Estimates from a network trained on simulations for known or invented materials (not first-principles results).

| formula | functional | remark | formation energy per atom (E_form) [eV/atom] |
|---|---|---|---|
| a-Si0.64La0.29Zr0.07O1.719N0.09 | ML-r²SCAN+rVV10 | a learned potential made the glass | -3.16 |
| amorphous Ge22Sb38S9Se31 | ML-r²SCAN+rVV10 | a learned potential made the glass | -0.06 |